These calculated values have been blurred a little, so none is exact.

Property: binding energy (positive if they attract) (between neutral defects); system: Sb on Ge's site next to Si on Ge's site in rutile GeO2 (P42/mnm); approximate HSE06 value: about 0.28 eV.
Based on approximate HSE06, the binding energy (positive if they attract) (between neutral defects) for the La–Sc complex (LaHf–ScHf) in monoclinic hafnium oxide (remark: the host may rearrange around La_Hf–Sc_Hf(0)) is estimated at about 1.28 eV.
Density functional theory with approximate HSE06 puts the binding energy (positive if they attract) (between neutral defects) for the Be–vacancy complex (BeGa–VAs) in CuAu-type InGaAs2 (chemically ordered alloy) at 0.85 eV.
As for C on Si's site next to interstitial K in alpha-quartz SiO2 (P3221), the binding energy (positive if they attract) (between neutral defects) with approximate HSE06 comes out at 2.2 eV.
We consider the Ga–vacancy complex (GaZn–VO) in IGZO (InGaZnO4) (P2/m, chemically ordered alloy), for which the approximate HSE06 binding energy (positive if they attract) (between neutral defects) is about 0.3 eV.
If approximate HSE06 is used for the Te–Zn complex (TeSi–ZnSi) in silicon (Si), the resulting binding energy (positive if they attract) (between neutral defects) is 3.31 eV.
Density functional theory with approximate HSE06 puts the binding energy (positive if they attract) (between neutral defects) for the Cl–N complex (ClSe–NSe) in 2H-tungsten diselenide at 2.31 eV.
Method: approximate HSE06; property: binding energy (positive if they attract) (between neutral defects); structure: the Al–O complex (Al_Si–O_i) in 4H-silicon carbide (P63mc); value: 0.93 eV.
Going by approximate HSE06, the binding energy (positive if they attract) (between neutral defects) for the B–Sc complex (BMg–ScMg) in magnesium oxide (MgO) should be about 1.1 eV.
What does approximate HSE06 give for the binding energy (positive if they attract) (between neutral defects) of Mg on Zn's site next to a vacancy of O in wurtzite ZnO (P63mc)? -0.85 eV.
In the case of Sn on Ge's site next to interstitial F in diamond-cubic Ge (Fd-3m), the binding energy (positive if they attract) (between neutral defects) from approximate HSE06 is about 0.32 eV.
For the Al–vacancy complex (AlLa–VO) in hexagonal lanthanum oxide (P-3m1), we find the approximate HSE06 binding energy (positive if they attract) (between neutral defects) to be 0.20 eV.
In approximate HSE06, the binding energy (positive if they attract) (between neutral defects) associated with Li on Al's site next to Mg on Al's site in wurtzite AlN (P63mc) is 0.91 eV.
Method: approximate HSE06; property: binding energy (positive if they attract) (between neutral defects); structure: the F–N complex (FO–NO) in monoclinic hafnium oxide (P21/c); value: about 4.4 eV.
The short answer is that the approximate HSE06 binding energy (positive if they attract) (between neutral defects) for Ge on Si's site next to N on Si's site in diamond cubic Si (Fd-3m) is about 0.0 eV.
Modelling the N–N complex (NO–NO) in α-quartz silica (P3221) (remark: the host may rearrange around N_O–N_O(0); N_O–N_O(0) may not be converged) with approximate HSE06, one finds that the binding energy (positive if they attract) (between neutral defects) is 0.76 eV.
Entry for the Sc–vacancy complex (ScSi–VC) in 4H-silicon carbide (P63mc): approximate HSE06 binding energy (positive if they attract) (between neutral defects) = about 3.63 eV.
